Properties predicted by machine learning for materials that may not exist (not first-principles results).

W(110) bonded to TiSi<sub>2</sub>(111) (C54 type) by ML-r²SCAN+rVV10 (remark: this method failed a lab check) → ideal work of separation (W<sub>sep</sub>) 4.30 J/m^2
MgSe/Zn0.4375Mg0.5625S on GaP(001) by ML-HSE06 + spin-orbit coupling (remark: this method failed a lab check) → valence-band edge of MgSe above that of Zn<sub>0.4375</sub>Mg<sub>0.5625</sub>S 0.50 eV
Ga(OH)<sub>2</sub>Cl (space group P2<sub>1</sub>/m) by ML-DFT-HSE06 → high-frequency dielectric constant 2.92
cubic AgBr(110)/cubic ScAuSn(110) interface by ML-r²SCAN+rVV10 (remark: this method failed a lab check) → separation work 1.72 J/m^2
amorphous Ge39As28Se33 by ML-r²SCAN with HSE06's shift (remark: a learned potential made the glass; this method failed a lab check) → predicted E<sub>g</sub> (Tauc) 0.74 eV
OsZnSi (space group Fdd2) by ML-DFT-HSE06 → high-frequency dielectric constant 17.9
(Ba,Yb)O<sub>x</sub>-inserted amorphous SiO<sub>2</sub>/HfO<sub>2</sub> (inserted cations: 75% Ba, 25% Yb) by ML-DFT-r2SCAN (remark: a learned potential made the glass; this method failed a lab check; the HfO2 is largely crystalline) → V<sub>th</sub> shift -1.164 V
Si2Al7 (space group Immm), (107) surface by ML-RPBE → RPBE-calculated hydrogen adsorption energy ΔE_H* 0.00 eV
bilayer AgNH3I by ML-r²SCAN+rVV10 (remark: this method failed a lab check) → interfacial work of separation 0.303 J/m^2
Mg3RhPt2 (space group P4/mmm), (203) surface by ML-DFT-r2SCAN → surface formation energy 1.71 J/m^2
NiIr<sub>5</sub> (space group Cmmm), (131) surface by ML-RPBE → RPBE-calculated hydrogen adsorption energy ΔE_H* -0.38 eV
Nb<sub>3</sub>PdBi (space group P4/mmm) by ML-DFT-r2SCAN → unscreened plasma frequency 4.14 eV
ScZr<sub>2</sub>Co (space group Pnma) by ML-DFT-r2SCAN → unscreened plasma frequency 1.77 eV
ordered Ge<sub>0.3125</sub>Si<sub>0.6875</sub> (space group P1), Nb replacing Ge by ML-DFT-HSE06 (remark: further charges may be stable) → (0/-) defect level above the top of the valence band 0.92 eV
Sr<sub>7</sub>Mg<sub>28</sub>CdAg<sub>18</sub> (space group P3m1) by ML-DFT-r2SCAN → ΔE<sub>f</sub> -0.19 eV/atom
Sc<sub>2</sub>CoGe<sub>2</sub> (space group P-6m2) by ML-DFT-r2SCAN → ΔE<sub>f</sub> -0.70 eV/atom